Estimated by a model fitted to DFT

Q: What does ML-predicted r2SCAN+rVV10 give for cubic CuS₂ (100) covered by hexagonal C (0001)?
A: The work of separation W_sep is 0.3 J/m².